Q: What does ML-r2SCAN give for Ba6Eu6ReTcO24 (Cmmm)?
A: The bulk modulus K is 121 GPa.

Task: estimate the ML-r2SCAN result for orthorhombic BaGeMoO6 (Pmn2_1).
Answer: bulk modulus K 95 GPa

Q: What does ML-r2SCAN+rVV10 give for monoclinic CaInSiCN2 (P2_1)?
A: The bulk modulus K is 96 GPa.

Task: estimate the ML-r2SCAN+D4 result for monoclinic CaSiI (C2/m).
Answer: bulk modulus K 20.4 GPa